crystal, symmetry, system, theory, remark, result
Ca5Ga6O14, Cmc2_1, "Cl_O defect, under the most favorable growth conditions for the defect", ML-r2SCAN with HSE06 band edges, further charges may be stable, formation energy (E_F = E_g/2) 0.3 eV
YVO4, I4_1/a, Zr_V defect, "an ML model of the study of a defect (r2SCAN, against HSE06's band edges, with one trapped carrier's self-interaction removed)", further charges may be stable, "energy of formation of the defect with the Fermi energy at the gap centre, in the growth limit that favours it 1.6 eV"